Estimates only: a machine-learned model predicted what each named method would give, and no value below is a calculation or measurement. Some random noise has been added.

Property: pairing energy (isolated neutral defects minus neutral pair, positive if bound); system: the Nb interstitial as a nearest neighbour of Br substituting for Si in SiGe, ordered as zinc blende (the real alloy is random); ML-estimated HSE06 value: about 1.72 eV.
Evaluating the interstitial trapping energy (energy before capture minus energy after, neutral charge states throughout) for interstitial Al bound to a vacant site bordered by four Mg in substitutional positions in Si with ML-estimated HSE06 gives 3.7 eV.
For an interstitial C atom paired with an extra Li atom between lattice sites at nearest-neighbour distance in SiGe (F-43m), the neutral binding energy (referenced to the two isolated neutral defects, positive if pairing is favoured) expected from ML-estimated HSE06 is 0.9 eV.
ML-estimated HSE06 | a vacant site bordered by one P in substitutional positions in Si after capturing the Cr_i defect | interstitial trapping energy (energy before capture minus energy after, neutral charge states throughout) | about 3.08 eV
Next is a vacant site bordered by one B and three Al in substitutional positions in Si (remark: all defects neutral), where ML-estimated HSE06 puts the total vacancy-dopant binding energy at 3.9 eV.
This section concerns interstitial Li trapped by the dopant-decorated vacancy Se3V in silicon, whose sequential binding energy (energy with which the preformed neutral cluster holds one further neutral interstitial) in ML-estimated HSE06 is 1.92 eV.
The neutral-interstitial binding energy for B at an interstitial site added to the dopant-decorated vacancy Zn4V in germanium, according to ML-estimated HSE06, is 1.6 eV.
Our ML-estimated HSE06 estimate of the attachment energy (one extra neutral interstitial joining a neutral cluster, positive if bound) for the vacancy-dopant cluster As4V in silicon after capturing a single Na interstitial is about 2.4 eV.
If you need the binding energy (cost of moving the two defects far apart, all species neutral) for a pair of adjacent defects in SiGe (F-43m) comprising Re occupying one Ge site and B substituting for Ge, ML-estimated HSE06 gives about 0.2 eV.
